Mg2CdGeBr8 (P3m1)
functional: ML-r2SCAN+rVV10
predicted band gap: 2.90 eV

Sc4CS3 (C2/m)
functional: ML-r²SCAN
predicted band gap: 0.00 eV

NaTiTe3 (C2/m)
functional: ML-r2SCAN+rVV10
predicted band gap: 0.25 eV

Lu6Ti3Zn3Fe2MoO24 (R-3)
functional: ML-r2SCAN+U
predicted band gap: 2.29 eV

GdTaS4 (Pnc2)
functional: ML-r2SCAN+U
predicted band gap: 1.20 eV

Ho2Fe12SbP3 (P4/mmm)
functional: ML-r²SCAN
remark: 4f levels left out
predicted band gap: 0.00 eV

Cd8Ga7SbAs8S8 (P1)
functional: ML-r2SCANh
predicted band gap: 1.04 eV

Al3V13Fe2Os3 (P-3m1)
functional: ML-r²SCAN
predicted band gap: 0.00 eV